Machine-learning estimates, not calculations

According to estimated r2SCAN+rVV10, hexagonal TaSi2 (0001) on top of body-centered cubic W (110) has an interfacial work of separation of 5.11 J/m^2.

At the estimated r2SCAN+rVV10 level, V(110) on Ta-ended Ta2N(10−11) (ε-Fe2N structure) (remark: this method has passed no lab check, and failed one on pairs that react) shows an interfacial work of separation of 5.08 J/m^2.

According to estimated r2SCAN+rVV10, Ba (110)/YF3 (010) (remark: this method failed a lab check: a work of adhesion's change between two substrates) has an interfacial work of separation of 0.51 J/m^2.

At the estimated r2SCAN+rVV10 level, cubic Laves phase NdMg2 (110) on top of spinel MgSc2S4 (110) (remark: this method failed a lab check: work of separation) shows an interfacial work of separation of 1.44 J/m^2.

According to estimated r2SCAN+rVV10, Fd-3m YIr2(111) on I4/mmm MoSi2(110) has an interfacial work of separation of 3.73 J/m^2.

At the estimated r2SCAN+rVV10 level, hexagonal Co (0001) on top of D019 Ti3Al (10-10) shows an interfacial work of separation of 4.53 J/m^2.

At the estimated r2SCAN+rVV10 level, cubic LuMg (110) on top of cubic TiPtGe (110) (remark: this method failed a lab check: work of separation) shows an interfacial work of separation of 3.15 J/m^2.

At the estimated r2SCAN+rVV10 level, P63/mcm Mn5Ge3(10-10) on Fd-3m Y2Ti2O7(110) (remark: this method failed a lab check: work of separation) shows an interfacial work of separation of 0.93 J/m^2.

At the estimated r2SCAN+rVV10 level, hexagonal Co (10-10) on top of cubic ScSe (100) shows an interfacial work of separation of 2.6 J/m^2.

According to estimated r2SCAN+rVV10, cubic CoAl (111) on top of orthorhombic SrZnO2 (001) (remark: this method failed a lab check: work of separation) has an interfacial work of separation of 1.89 J/m^2.

According to estimated r2SCAN+rVV10, Fd-3m LiZn(100) on P213 RhSi(100) has an interfacial work of separation of 2.24 J/m^2.

According to estimated r2SCAN+rVV10, cubic CoSi (100) on top of cubic FeSi (100) (remark: this method failed a lab check: work of separation) has an interfacial work of separation of 4.1 J/m^2.

At the estimated r2SCAN+rVV10 level, Pm-3m NdHg(110) on Cmcm VB(010) shows an interfacial work of separation of 3.05 J/m^2.

At the estimated r2SCAN+rVV10 level, hexagonal Mg (0001) on top of rhombohedral SrSn2As2 (0001) shows an interfacial work of separation of 0.63 J/m^2.

According to estimated r2SCAN+rVV10, Au (001)/MoSi-terminated Mo3Si (001) (remark: this method has passed no lab check, and failed one on pairs that react) has an interfacial work of separation of 2.93 J/m^2.

At the estimated r2SCAN+rVV10 level, L12 ScRh3 (100) on top of tetragonal WO3 (001) (remark: this method failed a lab check: work of separation) shows an interfacial work of separation of 1.93 J/m^2.